Surrogate-model predictions

Within estimated r2SCAN+rVV10, δ-NbN(100) deposited on δ-ZnCl$_{2}$(100) (remark: this method failed a lab check: work of separation) is found to have an interfacial work of separation of 0.95 J m⁻².

D022 NbGa$_{3}$(101) deposited on trigonal Se(10$\bar{1}$0) was studied in estimated r2SCAN+rVV10 (remark: this method failed a lab check: work of separation), where its interfacial work of separation equals 1.93 J m⁻².

A15 Nb$_{3}$Te(100) deposited on orthorhombic PtGe$_{2}$(010) was studied in estimated r2SCAN+rVV10, where its interfacial work of separation equals 2.95 J m⁻².

trigonal Sc$_{2}$C(0001) deposited on tetragonal V$_{3}$B$_{2}$(201) was studied in estimated r2SCAN+rVV10, where its interfacial work of separation equals 3.39 J m⁻².

Within estimated r2SCAN+rVV10, P21/c Ca3WO6(10-1) on Pm-3m CsPbF3(110) is found to have an interfacial work of separation of 0.97 J m⁻².

trigonal IrGe$_{4}$(0001) deposited on D03 LaMg$_{3}$(111) was studied in estimated r2SCAN+rVV10, where its interfacial work of separation equals 2.83 J m⁻².

Within estimated r2SCAN+rVV10, tetragonal TiAlN$_{2}$(110) [rock salt (100)] deposited on D022 NbGa$_{3}$(001) is found to have an interfacial work of separation of 1.74 J m⁻².

Cmcm LaRh(001) on Cmce CoGe2(110) was studied in estimated r2SCAN+rVV10, where its interfacial work of separation equals 2.82 J m⁻².

tetragonal AgAlS$_{2}$(110) deposited on cubic NaF(100) was studied in estimated r2SCAN+rVV10, where its interfacial work of separation equals 0.41 J m⁻².

Fm-3m Pt(100) on P63/mmc Nb2AlC(10-10) was studied in estimated r2SCAN+rVV10, where its interfacial work of separation equals 4.32 J m⁻².

Au(111) on a C-terminated Ti$_{3}$AlC(111) substrate was studied in estimated r2SCAN+rVV10 (remark: this method has passed no lab check, and failed one on pairs that react), where its interfacial work of separation equals 2.55 J m⁻².

hexagonal Co(0001) deposited on cubic Si(110) was studied in estimated r2SCAN+rVV10 (remark: this method failed a lab check: work of separation), where its interfacial work of separation equals 3.57 J m⁻².

pyrite-type PdAs$_{2}$(100) deposited on orthorhombic Rh$_{2}$S$_{3}$(100) was studied in estimated r2SCAN+rVV10 (remark: this method failed a lab check: work of separation), where its interfacial work of separation equals 1.64 J m⁻².

α-Pt$_{2}$Si(101) deposited on cubic CaS(100) was studied in estimated r2SCAN+rVV10 (remark: this method failed a lab check: work of separation), where its interfacial work of separation equals 1.03 J m⁻².

Within estimated r2SCAN+rVV10, Pm-3m LaZn(100) on Fd-3m PrPt2(100) is found to have an interfacial work of separation of 3.15 J m⁻².

Within estimated r2SCAN+rVV10, Fm-3m Ca(111) on Pmmn Cu3Al(100) is found to have an interfacial work of separation of 2.13 J m⁻².